{"compound": "CeMgNd₄Nb₆O₂₄", "space_group": "#2", "method": "ML-r2SCAN", "bulk elastic modulus [GPa]": 137}
{"compound": "a-As–Sb–Se (25 at.% As, 34 at.% Sb and 41 at.% Se)", "method": "ML-r2SCAN with HSE06's shift", "remark": "a learned potential made the glass; this method failed a lab check", "estimated Tauc-plot optical bandgap [eV]": 0.95}
{"compound": "intermetallic Zr₄₀V₃Ga₈Pt₂₁", "space_group": "#7", "method": "ML-r2SCAN", "plasma frequency ω_p [eV]": 1.53}
{"compound": "actinium titanium niobium oxide AcTiNbO₆", "space_group": "#143", "method": "ML-r2SCAN", "hole effective mass m_p* [m_0]": 2.78}